crystal & space group & method & remark & result \\
\hline
In0.875Ga0.125P/In0.75Al0.25As0.25P0.75 on GaAs(001) & - & ML-HSE06 with spin–orbit coupling & this method failed a lab check & valence band lineup (In0.875Ga0.125P measured from In0.75Al0.25As0.25P0.75) -0.01 eV \\
Cr2SSe2 & Pm & ML-r²SCAN & - & heat of formation -0.90 eV atom⁻¹ \\